Estimates from a network trained on simulations for materials that may not exist (not calculations):

Calculations on ScTiAg6 (Pmm2) with ML-r2SCAN yield a formation enthalpy of -0.09 eV/atom.

With ML-r2SCAN, we obtain for Ca2PtAl3 (R-3m) a formation enthalpy of -0.70 eV/atom.

Calculations on WSO6 (R-3) with ML-r²SCAN+U+rVV10 yield a formation enthalpy of -1.65 eV/atom.

With ML-r²SCAN+rVV10, we obtain for BaSr2Dy3Ag3Te9 (Cmcm) a formation enthalpy of -1.43 eV/atom.

With ML-r²SCAN+rVV10, we obtain for Ag3As2 (P4/mmm, #123) a formation enthalpy of 0.14 eV/atom.

With ML-r2SCAN, we obtain for Zr2CuNi2Au13 (Amm2, #38) a formation enthalpy of -0.23 eV/atom.

Calculations on Sr2Zn5Ir5Pt4 (Immm, #71) with ML-r2SCAN yield a formation enthalpy of -0.42 eV/atom.

With ML-r2SCAN, we obtain for SrNiYS3 (Cmcm, #63) a formation enthalpy of -1.87 eV/atom.